Surrogate-model predictions

ML-estimated r2SCAN+rVV10 gives I4/mcm Mo5Si3(110) on Pnnm CrB4(001) an interfacial work of separation of 4.18 J m-2.
ML-estimated r2SCAN+rVV10 gives a film of tetragonal NbP(001) on face-centered cubic Au(111) an interfacial work of separation of 3.58 J m-2.
ML-estimated r2SCAN+rVV10 gives the Mo(110)/K-terminated KMgF3(001) (cubic perovskite type) interface (remark: this method failed a lab check: a work of adhesion's change between two substrates) an interfacial work of separation of 0.34 J m-2.
ML-estimated r2SCAN+rVV10 predicts that Ta(110) on Nb2C(01−11) (anti-CdI2 structure) (remark: this method has passed no lab check, and failed one on pairs that react) has an interfacial work of separation of 4.43 J m-2.
ML-estimated r2SCAN+rVV10 gives a film of tetragonal YSi2(001) on rhombohedral KPrS2(10-14) (remark: this method failed a lab check: work of separation) an interfacial work of separation of 0.63 J m-2.
ML-estimated r2SCAN+rVV10 gives a film of orthorhombic GeSe(100) on cubic NbRuSb(110) an interfacial work of separation of 1.32 J m-2.
ML-estimated r2SCAN+rVV10 predicts that a film of hexagonal Mg(0001) on cubic CdTe(100) (remark: this method failed a lab check: work of separation) has an interfacial work of separation of 0.56 J m-2.
ML-estimated r2SCAN+rVV10 gives R-3m RbLaS2(10-14) on F-43m CdTe(110) an interfacial work of separation of 0.44 J m-2.
ML-estimated r2SCAN+rVV10 predicts that Fddd TiGe2(010) on P6/mmm CoSn(0001) has an interfacial work of separation of 3.62 J m-2.
ML-estimated r2SCAN+rVV10 predicts that the Pb(111)/ScN(001) (rock salt type) interface (remark: this method failed its lab check) has an interfacial work of separation of 0.62 J m-2.
ML-estimated r2SCAN+rVV10 gives a film of monoclinic As2Te3(201) on rhombohedral RbTmO2(10-14) an interfacial work of separation of 0.37 J m-2.
ML-estimated r2SCAN+rVV10 gives a film of 3C-Ag(111) on tetragonal BaWO4(112) (remark: this method failed a lab check: work of separation) an interfacial work of separation of 0.56 J m-2.